Estimated by a model fitted to DFT

Ti₂GaC (0001) on VRh₃ (100) was studied in ML-predicted r2SCAN+rVV10, where its work of separation equals 5.52 J/m2.